Values estimated by a neural network (not calculations):

La2Cu9Ir4Ru3(01-12) surface in R-3m by ML-DFT-r2SCAN -> surface formation energy 1.79 J/m²
RbGdP2S6 in P-1, Gd vacancy, in the growth that favours it most by ML-r2SCAN+rVV10 with HSE06 band edges (remark: further charges may be stable) -> ΔH_f (E_F = E_VBM + E_g/2) 1.02 eV
Mg5Al4In6O20 in P1 by ML-DFT-r2SCAN -> electron effective mass 0.35 m₀
Bi2Si2O7 in C2/m, Bi and Si on each other's sites, charge: 0 by ML-DFT-r2SCAN -> E_f (close antisite pair) 2.28 eV
CoCrSbO6 in P4_2nm by ML-r2SCAN+U -> hole eff. mass 4.3 m₀
In0.75Al0.25P/ZnS0.125Se0.875 on Al0.25Ga0.75As(001) by ML-HSE06+SOC (remark: this method failed a lab check) -> VBM of In0.75Al0.25P relative to ZnS0.125Se0.875 0.42 eV
AlSb/In0.5625Ga0.4375As0.625Sb0.375 on In0.9375Al0.0625As(001) by ML-HSE06+SOC (remark: this method failed a lab check) -> CBM of In0.5625Ga0.4375As0.625Sb0.375 relative to AlSb -1.04 eV
HgxZn1−xTe (x = 0.25)/CdTe interface (substrate: CdS0.0625Te0.9375(001)) by ML-HSE06+SOC (remark: this method failed a lab check) -> CBM of CdTe relative to Hg0.25Zn0.75Te 0.06 eV
β-Al1.5Ga0.5O3/β-Ga2O3 on β-Ga2O3(001) by an ML model of a dielectric-dependent hybrid+SOC (remark: this method failed a lab check) -> CBM of β-Ga2O3 relative to β-Al1.5Ga0.5O3 -1.27 eV
ScCuSi in Imm2 by ML-DFT-r2SCAN -> formation energy -0.66 eV atom⁻¹
Dy2Zr2V4O15 in P1 by ML-r2SCAN+U (remark: without LO-TO splitting) -> highest optical phonon frequency at Γ 814 cm^-1
Cs2Th(SH)2S2 in Amm2 by ML-r2SCAN+rVV10 -> shear modulus G 8.9 GPa
KLuTe2 in R-3m, Cu on the Lu site, at the chemical potential limit most favorable to the defect by ML-r2SCAN+rVV10 with HSE06 band edges (remark: further charges may be stable) -> ΔH_f (E_F = E_VBM + E_g/2) 0.83 eV
Au3In in Pm-3m, one gold and one indium atom with their lattice sites swapped, charge: 0 by ML-DFT-r2SCAN -> E_f (close antisite pair) 0.40 eV
Ru2MnV in P4/mmm by ML-DFT-r2SCAN -> shear modulus G 114 GPa
leiteite (zinc metaarsenite), N on the O site, at the chemical potential limit most favorable to the defect by ML-r2SCAN+rVV10 with HSE06 band edges (remark: further charges may be stable) -> ΔH_f (E_F = E_VBM + E_g/2) 2.44 eV